Surrogate-model predictions

estimated r2SCAN+rVV10 gives V$_3$Sb(110)/Pd(100) a work of separation of 5.4 J/m². estimated r2SCAN+rVV10 predicts that tetragonal YSi$_2$(001)/LaCuO$_3$(01-12) has a work of separation of 6.23 J/m². estimated r2SCAN+rVV10 predicts that HoAs(100)/WTe$_2$(001) has a work of separation of 0.45 J/m². estimated r2SCAN+rVV10 gives RbAu(110)/BaZnO$_2$(10-12) a work of separation of 0.77 J/m². estimated r2SCAN+rVV10 predicts that Al(111)/Zr$_2$Se(010) has a work of separation of 2.34 J/m². estimated r2SCAN+rVV10 predicts that Au(111) on CdF2(111) (fluorite structure) (remark: this method failed a lab check: a work of adhesion's change between two substrates) has a work of separation of 0.61 J/m². estimated r2SCAN+rVV10 predicts that Ni$_2$In$_3$(01-11)/ScGe(010) has a work of separation of 1.69 J/m². estimated r2SCAN+rVV10 gives Fm-3m Ca(111) on Fm-3m Ag(100) a work of separation of 1.75 J/m². estimated r2SCAN+rVV10 gives MgGeAs$_2$(100)/RbAu(100) a work of separation of 1.2 J/m². estimated r2SCAN+rVV10 gives I41md NbAs(101) on P4/mmm TaRu(110) a work of separation of 3.81 J/m². estimated r2SCAN+rVV10 predicts that the Cu$_3$Au(111)–MoO$_3$(100) (molybdite structure) interface (remark: this method failed a lab check: a work of adhesion's change between two substrates) has a work of separation of 0.83 J/m². estimated r2SCAN+rVV10 gives Fm-3m Ag(100) on Pm-3m RuAl(111) a work of separation of 2.72 J/m². estimated r2SCAN+rVV10 gives CoAl(110)/Bi(01-12) a work of separation of 1.78 J/m². estimated r2SCAN+rVV10 predicts that TiSb$_2$(101)/NdSb(100) has a work of separation of 1.13 J/m². estimated r2SCAN+rVV10 predicts that LuRh$_2$(100)/cubic ZnS(110) (remark: this method failed a lab check: work of separation) has a work of separation of 1.92 J/m². estimated r2SCAN+rVV10 predicts that hexagonal Co(10-10)/ScPt$_3$(100) has a work of separation of 3.85 J/m². estimated r2SCAN+rVV10 gives Pd$_4$S(110)/NdHg(110) a work of separation of 3.26 J/m². estimated r2SCAN+rVV10 predicts that CaZnF$_4$(112)/Nb$_2$O$_5$(111) has a work of separation of 1.1 J/m². estimated r2SCAN+rVV10 predicts that the Li(110)–TaN-ended TaN(0001) (ε-TaN structure) interface (remark: this method has passed no lab check, and failed one on pairs that react) has a work of separation of 2.86 J/m². estimated r2SCAN+rVV10 gives BaNbO$_3$(100)/Ge(110) (remark: this method failed a lab check: work of separation) a work of separation of 1.31 J/m². estimated r2SCAN+rVV10 gives bcc W(100)/hexagonal C(0001) a work of separation of 1.66 J/m². estimated r2SCAN+rVV10 predicts that Fm-3m Au(100) on R3m GeTe(11-20) (remark: this method failed a lab check: work of separation) has a work of separation of 1.4 J/m². estimated r2SCAN+rVV10 gives YSi(111)/ThCu$_2$P$_2$(0001) (remark: this method failed a lab check: work of separation) a work of separation of 1.71 J/m². estimated r2SCAN+rVV10 predicts that R-3m TlBiTe2(0001) on P-6m2 GaSe(0001) has a work of separation of 0.2 J/m². estimated r2SCAN+rVV10 gives Ta$_3$Al$_2$C(110)/SrPo(100) (remark: this method failed a lab check: work of separation) a work of separation of 1.1 J/m². estimated r2SCAN+rVV10 gives Co$_2$MnGa(110)/Au(110) a work of separation of 3.12 J/m². estimated r2SCAN+rVV10 predicts that PtSe$_2$(0001)/Fe$_3$Al$_2$Si$_4$(010) has a work of separation of 1.15 J/m². estimated r2SCAN+rVV10 gives I4/mcm Mo5Si3(101) on C2/c Nb2O5(100) (remark: this method failed a lab check: work of separation) a work of separation of 2.04 J/m². estimated r2SCAN+rVV10 gives the Zn(0001)–LiAlO$_2$(100) (γ-LiAlO2 structure) interface (remark: this method failed a lab check: a work of adhesion's change between two substrates) a work of separation of 0.42 J/m². estimated r2SCAN+rVV10 gives KLaO$_2$(0001)/BaNb$_2$O$_6$(001) a work of separation of 1.11 J/m². estimated r2SCAN+rVV10 predicts that Y$_2$BiO$_2$(101)/TiAl$_3$(112) has a work of separation of 1.34 J/m². estimated r2SCAN+rVV10 gives P4/mmm TiAlN2(001) [rock salt (100)] on P63/mmc AgCoO2(10-10) (remark: this method failed a lab check: work of separation) a work of separation of 2.43 J/m².